All values below are estimates from a machine-learned model of what the named method would give, not calculations or measurements. Some random noise has been added.

With ML-estimated HSE06, the pair binding energy (neutral charge states, negative if unbound) for the first-neighbour pair formed by Sc at a site normally held by In and the Ni interstitial in bixbyite In2O3 is about 0.55 eV.
The entry for germanium containing interstitial H and a substitutional Bi atom as nearest neighbours records the ML-estimated HSE06 pair dissociation energy (energy needed to split the neutral pair into isolated neutral defects) as 0.20 eV.
Entry for SiGe containing the N-on-Si substitution and In occupying one Ge site as nearest neighbours: ML-estimated HSE06 pairing energy (isolated neutral defects minus neutral pair, positive if bound) = about 1.97 eV.
For the Au(111)/SnO2(110) (rutile structure) stack with 10.5 atoms of Si per square nanometre between the layers (remark: not checked against measurements), the ML-estimated r2SCAN relaxed separation work is about 1.41 J/m2.
This section concerns a vacancy with one Si and one As on neighbouring lattice sites in Ge (Fd-3m) (remark: all defects neutral), whose total vacancy-dopant binding energy in ML-estimated HSE06 is about 1.46 eV.
For the Y5Ge3/Si(001) interface with an extra Au atom between lattice sites (remark: an idealized interface), the best-site segregation energy at the ML-estimated r2SCAN level of theory is -4.2 eV.
The value we adopt for the ML-estimated HSE06 total complex binding energy (summed formation energies of the neutral constituents minus that of the neutral cluster) of the vacancy-centred Zn2Sn2V cluster in Ge is 3.3 eV.
The binding energy (neutral pair relative to its separate neutral parts, positive if bound) obtained with ML-estimated HSE06 for a pair of adjacent defects in Si (Fd-3m) comprising Ni on the Si sublattice and Pt substituting for Si is 0.4 eV.
ML-estimated HSE06 | the nearest-neighbour configuration of H occupying one Sb site and F substituting for Sb in zinc-blende GaSb | complex binding energy (sum of the two neutral formation energies minus that of the neutral pair) | 2.2 eV
For reference, the ML-estimated HSE06 binding energy (drop in energy from two distant neutral defects to one neutral pair) for an empty B lattice site with Ta substituting for B as its nearest neighbour in bulk hexagonal BN is about 7.2 eV.
ML-estimated HSE06 | one N atom in place of a host O atom as a nearest neighbour of the Hf_i defect in CeO2 (Fm-3m) | defect-pair binding energy (all species neutral, positive for attraction) | about 2.5 eV
In this work, the neutral-pair binding energy (positive when the pair is more stable than its separate neutral parts) for bulk 2H-WS2 with the Co_W substitutional defect sitting right next to one Zn atom in place of a host W atom at the ML-estimated HSE06 level is 0.5 eV.
For a system consisting of an interstitial C atom and the Au_i defect side by side in SiGe (F-43m), the ML-estimated HSE06 binding energy (energy released when two neutral defects form a neutral pair) is about 1.3 eV.
The entry for interstitial S attached to a cluster of two P substituted next to a vacancy in Ge (Fd-3m) records the ML-estimated HSE06 trapping energy (energy released when the neutral cluster binds one more neutral interstitial) as 2.8 eV.
